ML estimates for known or invented materials:

| compound | space group | method | bulk modulus [GPa] |
|---|---|---|---|
| orthorhombic BaSr$_{3}$Zn$_{4}$Ge$_{4}$B | Imm2, orthorhombic | ML-r²SCAN | 52 |
| monoclinic Y$_{2}$Cu$_{2}$O$_{5}$ | C2/c, monoclinic | ML-r2SCAN+U | 144 |